Surrogate-model predictions

{"compound": "P-62m Pd2Ge(10-10) on C2/c BiO2(11-1)", "method": "ML-r2SCAN+rVV10", "remark": "this method failed a lab check: work of separation", "work of separation [J/m²]": 1.8}
{"compound": "P-31m Ta2N(10-10) on Pnma NiSi(001)", "method": "ML-r2SCAN+rVV10", "work of separation [J/m²]": 4}
{"compound": "P213 RuSi(110) on I-42d CuInSe2(110)", "method": "ML-r2SCAN+rVV10", "work of separation [J/m²]": 1.5}
{"compound": "hexagonal Ti2GaN(0001) grown on orthorhombic Pd7Se4(100)", "method": "ML-r2SCAN+rVV10", "work of separation [J/m²]": 4.2}
{"compound": "tetragonal Ir3Si(001) grown on rhombohedral Bi2Te2S(0001)", "method": "ML-r2SCAN+rVV10", "remark": "this method failed a lab check: work of separation", "work of separation [J/m²]": 1.4}
{"compound": "monoclinic BiO2(111) grown on rhombohedral Th3N4(0001)", "method": "ML-r2SCAN+rVV10", "work of separation [J/m²]": 3.4}
{"compound": "monoclinic NbSe3(001) grown on tetragonal SrZnF4(101)", "method": "ML-r2SCAN+rVV10", "remark": "this method failed a lab check: work of separation", "work of separation [J/m²]": 0.5}
{"compound": "orthorhombic YSi(111) grown on orthorhombic Ag2SO4(011)", "method": "ML-r2SCAN+rVV10", "remark": "this method failed a lab check: work of separation", "work of separation [J/m²]": 1.7}
{"compound": "Ni(001)/AlF3(11−20) (rhombohedral trifluoride type) interface", "method": "ML-r2SCAN+rVV10", "remark": "this method failed a lab check: a work of adhesion's change between two substrates", "work of separation [J/m²]": 0.4}
{"compound": "Rh(111)/NiSi2(111) (fluorite type) interface", "method": "ML-r2SCAN+rVV10", "remark": "this method has passed no lab check, and failed one on pairs that react", "work of separation [J/m²]": 4.3}
{"compound": "hexagonal NiAs(10-10) grown on orthorhombic Pd3S(001)", "method": "ML-r2SCAN+rVV10", "work of separation [J/m²]": 2.2}
{"compound": "hexagonal Ta4AlC3(0001) grown on tetragonal IrO2(100)", "method": "ML-r2SCAN+rVV10", "work of separation [J/m²]": 5.3}
{"compound": "P4/mmm TaRu(101) on P-62m Pd2Si(10-10)", "method": "ML-r2SCAN+rVV10", "work of separation [J/m²]": 3.9}
{"compound": "tetragonal HfSiO4(100) grown on hexagonal MoSe2(0001)", "method": "ML-r2SCAN+rVV10", "work of separation [J/m²]": 0.4}
{"compound": "orthorhombic Pd7Se4(110) grown on hexagonal Ta2AlC(0001)", "method": "ML-r2SCAN+rVV10", "work of separation [J/m²]": 4.1}
{"compound": "P3112 V6C5(0001) on R-3 BaSnF6(11-20)", "method": "ML-r2SCAN+rVV10", "remark": "this method failed a lab check: work of separation", "work of separation [J/m²]": 1.2}
{"compound": "tetragonal Mo5Si3(100) grown on tetragonal BaHCl(001)", "method": "ML-r2SCAN+rVV10", "remark": "this method failed a lab check: work of separation", "work of separation [J/m²]": 0.8}
{"compound": "Ba(110)/TiN(001) (rock salt type) interface", "method": "ML-r2SCAN+rVV10", "remark": "this method has passed no lab check, and failed one on pairs that react", "work of separation [J/m²]": 0.9}
{"compound": "tetragonal CuInS2(110) grown on cubic BaF2(110)", "method": "ML-r2SCAN+rVV10", "work of separation [J/m²]": 0.6}
{"compound": "cubic Cu3TaSe4(100) grown on tetragonal Ba2OTe(001)", "method": "ML-r2SCAN+rVV10", "work of separation [J/m²]": 0.7}
{"compound": "hexagonal MoP(10-11) grown on orthorhombic LaRh(111)", "method": "ML-r2SCAN+rVV10", "work of separation [J/m²]": 2.7}
{"compound": "I41/a BaMoO4(001) on P63/mmc CuAlO2(10-10)", "method": "ML-r2SCAN+rVV10", "work of separation [J/m²]": 0.6}
{"compound": "P63/mmc Ti(10-10) on Pm-3m TiRe(110)", "method": "ML-r2SCAN+rVV10", "work of separation [J/m²]": 5}
{"compound": "cubic ZnS(110) grown on cubic Ar(111)", "method": "ML-r2SCAN+rVV10", "work of separation [J/m²]": 0.1}
{"compound": "Cu(111) on ScPO4(100) (zircon structure)", "method": "ML-r2SCAN+rVV10", "remark": "this method failed a lab check: a work of adhesion's change between two substrates", "work of separation [J/m²]": 0.7}
{"compound": "cubic BaF2(111) grown on orthorhombic Sn2S3(101)", "method": "ML-r2SCAN+rVV10", "work of separation [J/m²]": 0.1}
{"compound": "cubic RuGe(100) grown on tetragonal Na4OI2(001)", "method": "ML-r2SCAN+rVV10", "work of separation [J/m²]": 0.8}
{"compound": "La(111) on Mo2N(101) (anti-anatase structure)", "method": "ML-r2SCAN+rVV10", "remark": "this method has passed no lab check, and failed one on pairs that react", "work of separation [J/m²]": 3.5}
{"compound": "cubic CsPbCl3(100) grown on cubic BAs(110)", "method": "ML-r2SCAN+rVV10", "work of separation [J/m²]": 0.4}
{"compound": "trigonal Ni2In3(01-11) grown on cubic ThP(100)", "method": "ML-r2SCAN+rVV10", "work of separation [J/m²]": 1.5}
{"compound": "Ag(111)/Sn-ended Zr2SnC(0001) (211 MAX type) interface", "method": "ML-r2SCAN+rVV10", "remark": "this method has passed no lab check, and failed one on pairs that react", "work of separation [J/m²]": 2}
{"compound": "cubic HfRu(110) grown on hexagonal ZrB2(10-11)", "method": "ML-r2SCAN+rVV10", "work of separation [J/m²]": 4.5}